# Machine-learning estimates for materials that may not exist (not calculations)

Task: estimate the ML-r2SCAN+rVV10 result for orthorhombic Mo$_{2}$C (101) on top of tetragonal Ba$_{3}$SiO$_{5}$ (110) (remark: this method failed a lab check).
Answer: work of separation 1.82 J/m²

Task: estimate the ML-r2SCAN result for InIrPdZr (F-43m).
Answer: bulk modulus 179 GPa

Q: What does ML-r2SCAN with HSE06 band edges give for interstitial O (O$_{\mathrm{i}}$) in calcium metavanadate (CaV$_{2}$O$_{6}$) (C2/m) (in the growth that favours it most) (remark: further charges may be stable)?
A: The formation energy with Fermi level in mid gap is 2.16 eV.

Task: estimate the ML-r2SCAN+rVV10 with HSE06 band edges result for Pm-3n W(100) on Fm-3m KF(100) (remark: this method failed a lab check).
Answer: electron barrier 2.00 eV

Q: What does ML-r2SCAN give for AgMo$_{4}$C$_{2}$As (P-6m2)?
A: The estimated band gap is 0.00 eV.

Task: estimate the ML-r2SCAN result for amorphous Si$_{0.97}$Sc$_{0.03}$O$_{1.08}$N$_{0.61}$ (remark: a learned potential made the glass).
Answer: estimated gap with tail states 3.31 eV

Task: estimate the ML-r2SCAN result for ThBe$_{4}$N$_{4}$ (I4/mcm).
Answer: estimated band gap 2.02 eV

Task: estimate the ML-r2SCAN+rVV10 result for the zircon-type HfSiO$_{4}$ (101)/CuZn (110) interface (remark: this method failed a lab check).
Answer: work of separation 1.11 J/m²

Q: What does ML-r2SCAN+rVV10 give for amorphous Ge$_{70}$Ti$_{30}$ (remark: a learned potential made the glass)?
A: The formation energy is -0.16 eV/atom.

Q: What does ML-r2SCAN give for Al$_{3}$Y$_{2}$Si$_{5}$ (Ibam)?
A: The resistivity at 300 K is 26.0 μΩ cm.

Q: What does ML-r2SCAN+rVV10 give for monolayer HfSe$_{2}$ in contact with RhTe$_{2}$?
A: The unrelaxed work of separation is 0.28 J/m².

Task: estimate the ML-r2SCAN result for Nb$_{4}$SnRb$_{2}$B$_{8}$O$_{24}$ (P1).
Answer: estimated band gap 3.03 eV

Q: What does ML-r2SCAN give for In$_{2}$Zn$_{2}$Ti$_{24}$B$_{48}$C (Fm-3m)?
A: The estimated band gap is 0.00 eV.

Task: estimate the ML-r2SCAN result for Mg$_{3}$NaCsO$_{4}$ (Cm).
Answer: mean electron effective mass 0.39 electron masses

Task: estimate the ML-HSE06 result for BiTl$_{2}$AlS$_{4}$ (P-4).
Answer: estimated band gap 1.90 eV

Q: What does ML-r2SCAN+rVV10 with HSE06 band edges give for a film of orthorhombic CaNb$_{2}$O$_{4}$ (100) on rhombohedral GaBO$_{3}$ (10-11)?
A: The valence offset (film less substrate) is 4.71 eV.

Q: What does ML-r2SCAN+rVV10 with HSE06 band edges give for the β-YF3-type YF$_{3}$ (111)/Pt (001) interface?
A: The electron barrier is 5.18 eV.

Task: estimate the ML-r2SCAN+rVV10 result for tetragonal IrO$_{2}$ (110) on top of tetragonal CuBSe$_{2}$ (110) (remark: this method failed a lab check).
Answer: work of separation 1.53 J/m²

Q: What does ML-r2SCAN give for the (100) surface of Cs3TiF7 (P4/mbm) (from the bulk band edges)?
A: The ionization potential is 5.90 eV.

Q: What does ML-HSE06 give for WNbSrO$_{6}$ (Amm2)?
A: The estimated band gap is 0.72 eV.

Task: estimate the ML-r2SCAN+U result for InMnLaO$_{4}$ (Pnma).
Answer: mean electron effective mass 0.41 electron masses

Q: What does ML-r2SCAN+rVV10 give for the Bi$_{4}$Te$_{3}$Se$_{3}$ homobilayer (remark: this method failed a lab check)?
A: The work of separation is 0.292 J/m².

Task: estimate the ML-r2SCAN+rVV10 result for amorphous Si$_{0.96}$Ta$_{0.04}$O$_{0.45}$N$_{1.05}$ (remark: a learned potential made the glass).
Answer: Young's modulus 204 GPa

Q: What does ML-r2SCAN give for SnPdHf (Pnma)?
A: The plasma frequency is 1.34 eV.